Wherever a method is named below, the value is a machine-learned estimate of what it would give, not a calculation or measurement. Some random noise has been added.

If ML-predicted HSE06 is used for substitutional Li on the Al site adjacent to Co at an interstitial site in AlN, the resulting pair binding energy (neutral charge states, negative if unbound) is 6.1 eV.
The predicted pair dissociation energy (energy needed to split the neutral pair into isolated neutral defects) for the W_i defect as a nearest neighbour of the Be_Sc substitutional defect in Sc2O3 (Ia-3), using ML-predicted HSE06, is about 5.6 eV.
Note that the ML-predicted HSE06 neutral-pair binding energy for a pair of adjacent defects in CdTe (F-43m) comprising a single Mo interstitial and substitutional Bi on the Cd site is 1.23 eV.
When a single Ti interstitial and an interstitial O atom on neighbouring sites in In0.5Ga0.5As, with In and Ga in alternate (001) planes (the real alloy is mostly random) is treated with ML-predicted HSE06, the pairing energy (isolated neutral defects minus neutral pair, positive if bound) is 2.2 eV.
The entry for an extra Na atom between lattice sites in the first coordination shell of a single W interstitial in CeO2 (Fm-3m) records the ML-predicted HSE06 pair binding energy (neutral charge states, negative if unbound) as about 0.8 eV.
Method: ML-predicted HSE06; property: complex binding energy (sum of the two neutral formation energies minus that of the neutral pair); structure: the 1NN complex of one Si atom in place of a host S atom with the O-on-S substitution in bulk 2H-MoS2; value: 0.34 eV.
With the ML-predicted HSE06 functional, the pair binding energy (energy of the isolated neutral defects minus that of the neutral pair) for the Na interstitial adjacent to N at a site normally held by P in zinc-blende GaP works out to about 0.7 eV.
